Sn2IrRh4Pt [P4/mmm] / ML-r2SCAN meta-GGA / product of bulk resistivity and mean free path (ρ0λ) along the optimal axis 11.8 ×10⁻¹⁶ Ω m²